Values estimated by a neural network for materials that may not exist:

[ML-r²SCAN] amorphous La45Si37Ti11Y7 oxynitride with 31% N (remark: a learned potential made the glass): ΔE_form = -2.76 eV atom⁻¹
[ML-r2SCAN+D3] a-Ge–Si–As–Se (39 at.% Ge, 10 at.% Si, 9 at.% As and 42 at.% Se) (remark: a learned potential made the glass): ΔE_form = -0.10 eV atom⁻¹
[ML-r2SCAN+D3] amorphous Sb16Si69Te15 (remark: a learned potential made the glass): ΔE_form = -0.08 eV atom⁻¹
[ML-r²SCAN] amorphous Al60Y26La14 oxynitride with 29% N (remark: a learned potential made the glass): ΔE_form = -2.75 eV atom⁻¹
[ML-r2SCAN+D3] a-Si–As–Sb–Te–Se (24 at.% Si, 19 at.% As, 13 at.% Sb, 21 at.% Te and 23 at.% Se) (remark: a learned potential made the glass): ΔE_form = -0.06 eV atom⁻¹
[ML-r2SCAN+D3] a-Ga–Al–S (5 at.% Ga, 4 at.% Al and 91 at.% S) (remark: a learned potential made the glass): ΔE_form = -0.11 eV atom⁻¹
[ML-r²SCAN] a-La0.38Al0.35Si0.19Ti0.08Ox (remark: a learned potential made the glass): ΔE_form = -3.36 eV atom⁻¹
[ML-r2SCAN+D3] amorphous germanium-arsenic (70 at.% Ge and 30 at.% As) (remark: a learned potential made the glass): ΔE_form = -0.07 eV atom⁻¹
[ML-r²SCAN] amorphous Sc52Si48 oxide (remark: a learned potential made the glass): ΔE_form = -3.28 eV atom⁻¹
[ML-r2SCAN+D3] a-Sn–Ge–Sb–Te (20 at.% Sn, 35 at.% Ge, 28 at.% Sb and 17 at.% Te) (remark: a learned potential made the glass): ΔE_form = -0.05 eV atom⁻¹
[ML-r²SCAN] amorphous Si57Y25Mg18 oxynitride with 23% N (remark: a learned potential made the glass): ΔE_form = -2.69 eV atom⁻¹
[ML-r2SCAN+D3] a-Si–As–Se–S (9 at.% Si, 12 at.% As, 55 at.% Se and 24 at.% S) (remark: a learned potential made the glass): ΔE_form = -0.10 eV atom⁻¹